Estimates for ideal, clean interfaces

At the surrogate r²SCAN+rVV10 level, the NaInS2(10-14) [R-3m]/MgS(100) [Fm-3m] interface shows a work of separation of 0.34 J/m².
At the surrogate r²SCAN+rVV10 level, the Nb2B3(010) [Cmcm]/YbHg(100) [Pm-3m] interface shows a work of separation of 2.64 J/m².
At the surrogate r²SCAN+rVV10 level, Al(111) deposited on Sn-terminated 211 MAX-type Zr2SnC(0001) (remark: this method has passed no lab check, and failed one on pairs that react) shows a work of separation of 1.84 J/m².
According to surrogate r²SCAN+rVV10, P63mc InN(11-20) on I41/amd TaBO4(100) has a work of separation of 1.12 J/m².
At the surrogate r²SCAN+rVV10 level, the Li(110) [Im-3m]/FeCo(110) [Pm-3m] interface shows a work of separation of 2.21 J/m².
According to surrogate r²SCAN+rVV10, Ca(001) on PdCoO2(01−12) (delafossite structure) (remark: this method has passed no lab check, and failed one on pairs that react) has a work of separation of 2.54 J/m².
At the surrogate r²SCAN+rVV10 level, the YSi2(10-10) [P6/mmm]/LiPd(10-11) [P-6m2] interface shows a work of separation of 2.48 J/m².
According to surrogate r²SCAN+rVV10, Fm-3m NaF(100) on I4/mmm Ca4Bi2O(001) has a work of separation of 0.6 J/m².
According to surrogate r²SCAN+rVV10, the TiSi2(010) [Fddd]/TaAs(001) [I41md] interface has a work of separation of 4.06 J/m².
According to surrogate r²SCAN+rVV10, P63/mmc Ru(10-11) on R-3 ZnSnF6(11-20) (remark: this method failed a lab check: work of separation) has a work of separation of 1.12 J/m².
At the surrogate r²SCAN+rVV10 level, P4/mmm BaNb7O9(001) on Pm-3m NdB6(111) shows a work of separation of 1.06 J/m².
At the surrogate r²SCAN+rVV10 level, the AlB2(0001) [P6/mmm]/V3B4(001) [Immm] interface shows a work of separation of 4.87 J/m².
According to surrogate r²SCAN+rVV10, the NaInSe2(11-20) [R-3m]/TiNiSn(110) [F-43m] interface has a work of separation of 2.21 J/m².
According to surrogate r²SCAN+rVV10, I4/mmm ZrAl3(001) on P6/mmm LaCu2(10-11) has a work of separation of 2.59 J/m².
According to surrogate r²SCAN+rVV10, the TaSb2(001) [C2/m]/Bi2O2Te(112) [I4/mmm] interface (remark: this method failed a lab check: work of separation) has a work of separation of 1.99 J/m².
At the surrogate r²SCAN+rVV10 level, the TiGe2(111) [Fddd]/CuGaO2(01-12) [R-3m] interface (remark: this method failed a lab check: work of separation) shows a work of separation of 0.72 J/m².
According to surrogate r²SCAN+rVV10, the Pd2Si(10-10) [P-62m]/V3B4(112) [Immm] interface has a work of separation of 3.17 J/m².
At the surrogate r²SCAN+rVV10 level, the Li3P(10-10) [P63/mmc]/SnSb2Te4(0001) [R-3m] interface shows a work of separation of 0.39 J/m².
According to surrogate r²SCAN+rVV10, the InTe(110) [Fm-3m]/ZnGeO3(0001) [R-3] interface (remark: this method failed a lab check: work of separation) has a work of separation of 0.68 J/m².
At the surrogate r²SCAN+rVV10 level, Pt(111) on MoO2(−101) (tugarinovite structure) (remark: this method has passed no lab check, and failed one on pairs that react) shows a work of separation of 1.12 J/m².
At the surrogate r²SCAN+rVV10 level, P63/mmc Ti2AlC(0001) on P21212 Pd7Se4(110) shows a work of separation of 4.37 J/m².
According to surrogate r²SCAN+rVV10, the MoO2(100) [P21/c]/ZrTe(10-11) [P-6m2] interface has a work of separation of 2.76 J/m².
At the surrogate r²SCAN+rVV10 level, Cmcm YBO3(100) on Pbam Ca2SnO4(010) shows a work of separation of 1.24 J/m².
According to surrogate r²SCAN+rVV10, the ScNiSb(110) [F-43m]/GeSe(001) [Pnma] interface has a work of separation of 1.36 J/m².
According to surrogate r²SCAN+rVV10, P21/c La2Si2O7(001) on I-42d CdSiAs2(110) has a work of separation of 0.85 J/m².
According to surrogate r²SCAN+rVV10, the V(110) [Im-3m]/GaN(10-10) [P63mc] interface (remark: this method failed a lab check: work of separation) has a work of separation of 3.41 J/m².
According to surrogate r²SCAN+rVV10, the Mo3Ge(111) [Pm-3n]/CuAu(001) [P4/mmm] interface has a work of separation of 4.02 J/m².
According to surrogate r²SCAN+rVV10, Fm-3m Al(110) on P6/mmm NbB2(0001) has a work of separation of 3.99 J/m².
According to surrogate r²SCAN+rVV10, Mo(110) deposited on TiO2(001) (brookite type) (remark: this method failed a lab check: a work of adhesion's change between two substrates) has a work of separation of 2.27 J/m².
According to surrogate r²SCAN+rVV10, Sc(0001) deposited on Sr-terminated orthorhombic perovskite-type SrHfO3(010) (remark: this method failed a lab check: a work of adhesion's change between two substrates) has a work of separation of 1.44 J/m².
According to surrogate r²SCAN+rVV10, Im-3m K(110) on F-43m SiGe(110) (remark: this method failed a lab check: work of separation) has a work of separation of 1.1 J/m².
According to surrogate r²SCAN+rVV10, P-31m Ta2N(10-10) on Pm-3m TiRu(110) has a work of separation of 4.27 J/m².